formula  symmetry  method  product of resistivity and electron mean free path along the least favourable axis [×10⁻¹⁶ Ω m²]
ScNi9Au2  R-3m, No. 166  ML-DFT-r2SCAN  13
Ga5Ag4Rh6  C2/m  ML-DFT-r2SCAN  26
Sr3Mg2Au4  C2/m, No. 12  ML-DFT-r2SCAN  26
SrCuCo2  Pnma, No. 62  ML-DFT-r2SCAN  78